melt-quenched amorphous 55.6ZrO₂-37.4TiO₂-7Ta₂O₅ (mol%) by ML-r2SCAN+rVV10 (remark: a learned potential made the glass) => formation energy per atom -3.45 eV atom⁻¹
amorphous Zn49In27W24 oxide by ML-r2SCAN+rVV10 (remark: a learned potential made the glass) => formation energy per atom -1.87 eV atom⁻¹